Surrogate-model predictions

compound; symmetry; system; functional; remark; result
bixbyite In2O3; Ia-3; Al_In-Mn_i complex; ML-HSE06; shallow levels aren't counted; +3/+2 thermodynamic level below the CBM 1.2 eV
germanium; -; complex of a C atom occupying a Ge site and a Co_i interstitial; ML-estimated HSE06; -; defect-pair binding energy for C_Ge(0) + Co_i(+1) → C_Ge–Co_i(+1) -0.01 eV
monoclinic HfO2; -; interstitial Cu next to interstitial N; ML-estimated HSE06; -; binding energy (positive if they attract) (Cu_i(+1) + N_i(-3) → Cu_i–N_i(-2)) 1.44 eV
rutile GeO2; P42/mnm; nearest-neighbor pair of a hydrogen atom at an interstitial site and barium replacing a germanium atom; surrogate HSE06; shallow levels aren't counted; location of ε(+1/0) above the valence band edge 1.05 eV
4H-SiC; -; nearest-neighbor pair of interstitial Li and F at a C site; ML-predicted HSE06; -; binding energy for E_F pinned at the valence band's top -1.04 eV
zinc-blende GaP; -; Be substituting for Ga in the first coordination shell of I occupying one P site; ML-predicted HSE06; -; binding energy for all-neutral constituents 2.77 eV
monoclinic Ga2O3; -; Ca on Ga's site next to interstitial Cr; estimated HSE06; shallow levels aren't counted; +2/+1 level, VBM-referenced 1.77 eV
α-quartz SiO2; -; Y-on-Si substitution next to Ga on the Si sublattice; ML-HSE06; shallow levels aren't counted; position of the 0/-1 level above the VBM 1.96 eV
monoclinic ZrO2; P21/c; Fe on Zr's site next to interstitial Co; estimated HSE06; shallow levels aren't counted; transition level for -2/-3 relative to the VBM 5.19 eV
HfSiO4; I41/amd; one Mg atom in place of a host Si atom adjacent to La substituting for Hf; surrogate HSE06; shallow levels aren't counted; -1/-2 ionization level above the VBM 2 eV
θ-Al2O3; -; As_Al-Fe_i pair; ML-HSE06; -; energy lowering upon pairing, As_Al(0) + Fe_i(+1) → As_Al–Fe_i(+1) 0.57 eV
beta-Si3N4; P63/m; S on N's site next to a vacancy of Si; estimated HSE06; shallow levels aren't counted; CBM-referenced depth of ε(+2/+1) 5.67 eV
TaC; -; F(Ta) diffusing via V(Ta), rock-salt; ML-estimated r2SCAN; -; rate-limiting migration barrier 4.95 eV
Y2O3; Ia-3; interstitial Pd carrying total charge +1, bixbyite; ML-predicted HSE06; -; migration barrier 0.85 eV
InGaZnO4; P2/m; Hf_In substitutional defect next to Fe occupying one In site, an ordered alloy; ML-HSE06; shallow levels aren't counted; thermodynamic +2/+1 level above the valence band 0.1 eV
zinc-blende BAs; -; Ta_i [+1]; surrogate HSE06; -; migration barrier 2.76 eV
rutile SnO2; -; complex of substitutional Ca on the Sn site and the In_Sn substitutional defect at nearest-neighbour separation; surrogate HSE06; -; charge-conserving binding energy for Ca_Sn(0) + In_Sn(0) → Ca_Sn–In_Sn(0) 0.95 eV
HfZrO4; Pc; Sb on the Zr sublattice adjacent to Ti at a site normally held by Zr, an ordered alloy; ML-estimated HSE06; shallow levels aren't counted; ε(0/-2) referenced to the valence band edge 4.03 eV
wurtzite GaN; P63mc; Re on Ga's site next to interstitial O; estimated HSE06; -; binding energy (positive if they attract) (Re_Ga(0) + O_i(0) → Re_Ga–O_i(0)) 1.6 eV
wurtzite BeO; P63mc; Si at a site normally held by Be immediately neighbouring the O monovacancy; ML-HSE06; -; binding energy of the +2 complex 1.57 eV
tetragonal SrTiO3; I4/mcm; nearest-neighbor pair of a H_i interstitial and an In atom occupying a Sr site; ML-predicted HSE06; shallow levels aren't counted; ε(+2/+1) above the valence band maximum 3.36 eV
NiSi; Pnma; N migration by the vacancy mechanism, orthorhombic, on Ni's site, paired with a vacancy of Ni; ML-estimated r2SCAN; -; migration barrier 2.19 eV
bulk hexagonal BN; -; complex of an interstitial Li atom and N occupying one B site at nearest-neighbour separation; ML-estimated HSE06; shallow levels aren't counted; ε(0/-1) − E_V 4.38 eV
bulk 2H-WSe2; -; substitutional Lu on the W sublattice next to a N_i interstitial; ML-predicted HSE06; -; binding energy (positive if they attract) (Lu_W(-1) + N_i(+2) → Lu_W–N_i(+1)) 1.5 eV
zircon, ZrSiO4; -; interstitial Ge atom [+4]; estimated r2SCAN; -; hopping barrier for long-range diffusion 1.04 eV
AlN; P63mc; migration of interstitial Te, wurtzite, charge +2; surrogate r2SCAN; -; diffusion barrier 1.48 eV
wurtzite ZnO; -; Al_Zn substitutional defect paired with La at a site normally held by Zn at nearest-neighbour distance; surrogate HSE06; -; association energy for Al_Zn(+1) + La_Zn(+1) → Al_Zn–La_Zn(+2) -0.38 eV
Al; Fm-3m; Ni(Al) diffusing via V(Al), fcc; ML-r2SCAN; -; long-range migration barrier 0.91 eV
diamond; -; B substituting for C beside Au replacing a C atom; ML-estimated HSE06; -; binding energy when E_F lies at the conduction band's bottom -2.09 eV
TaN; P-6m2; Ti migration by the vacancy mechanism, WC-type, on N's site, paired with a vacancy of N; ML-estimated r2SCAN; -; migration barrier 4.69 eV
rutile TiO2; -; nearest-neighbour configuration of Ga at a site normally held by Ti and substitutional K on the Ti site; estimated HSE06; -; binding energy (positive if they attract) (Ga_Ti(-1) + K_Ti(+1) → Ga_Ti–K_Ti(0)) 0.68 eV
rhombohedral LaAlO3; -; Ta_int [+2]; surrogate r2SCAN; -; migration enthalpy 1.86 eV